At the ML-DFT-HSE06 level, the Fe_Mg defect in Mg2GaSbN4 (Pmn21) (remark: further charges may be stable) shows a trap level E_t − E_v (−1/0) of 3.15 eV.

According to ML-DFT-HSE06, Ta on Al's site in Al3O3N (R-3m) (remark: further charges may be stable) has a trap level E_t − E_v (−1/0) of 5.58 eV.

At the ML-DD-RSH-CAM level, O on N's site in SrMg3TiN4 (I41/a) (remark: further charges may be stable) shows a trap level E_t − E_v (−1/0) of 3.66 eV.

According to ML-DFT-HSE06, the O_i defect in Sr(NbO3)2 (Pa-3) (remark: further charges may be stable) has a trap level E_t − E_v (−1/0) of 2.41 eV.

At the ML-DFT-HSE06 level, the N_Se defect in GeIrSe (P21) (remark: further charges may be stable) shows a trap level E_t − E_v (−1/0) of 0.35 eV.

According to ML-r²SCAN with HSE06 band edges, the Si_Al defect in Ca3Al2As4 (C2/c) (remark: further charges may be stable) has a trap level E_t − E_v (−1/0) of 1.40 eV.

According to ML-DFT-HSE06, francium-site vanadium in Fr2SnAs2 (Ibam) (remark: further charges may be stable) has a trap level E_t − E_v (−1/0) of 1.21 eV.

According to ML-r²SCAN+rVV10 with HSE06 band edges, the Tb_Sr defect in strontium monotelluride (Fm-3m) (remark: further charges may be stable; 4f levels left out) has a trap level E_t − E_v (−1/0) of 2.69 eV.

At the ML-DD-RSH-CAM level, O on As's site in ZnSnSbAs (Cc) (remark: further charges may be stable) shows a trap level E_t − E_v (−1/0) of 0.14 eV.

According to ML-r²SCAN+rVV10 with HSE06 band edges, the O_P defect in CsTeP3 (P21/c) (remark: further charges may be stable) has a trap level E_t − E_v (−1/0) of 0.93 eV.

At the ML-r²SCAN with HSE06 band edges level, the O_F defect in sodium hexafluoroscandate (P21/c) (remark: further charges may be stable) shows a trap level E_t − E_v (−1/0) of 4.51 eV.

At the ML-r²SCAN with HSE06 band edges level, the N_S defect in Ag2CdSiSe2S2 (C2) (remark: further charges may be stable) shows a trap level E_t − E_v (−1/0) of 0.49 eV.